Wherever a method is named below, the value is a machine-learned estimate of what it would give, not a calculation or measurement. Some random noise has been added.

With exchange and correlation described by ML-estimated HSE06, the neutral-pair binding energy (positive when the pair is more stable than its separate neutral parts) for a pair of adjacent defects in SiGe, ordered as zinc blende (the real alloy is random) comprising a single S interstitial and one Hf atom in place of a host Ge atom is 2.0 eV.
Estimated pair binding strength (energy by which the neutral pair lies below its separate neutral constituents) for a defect pair in SiGe (F-43m) with substitutional Al on the Ge site next to Ni substituting for Ge (ML-estimated HSE06): 0.63 eV.
Applied to the Rh(111)/CaCO3(10-14) (calcite structure) interface after the addition of a sheet density of 1.4e15 S atoms per cm² (remark: this method failed a lab check: a work of adhesion's change between two substrates), ML-estimated r2SCAN+rVV10 gives the impurity-modified work of separation as 0.5 J/m².
Based on ML-estimated HSE06, the trap binding energy (last interstitial only, all species neutral, positive if trapped) for a dopant-vacancy complex of composition Ga4V in silicon with Cl at an interstitial site attached is estimated at 5.67 eV.
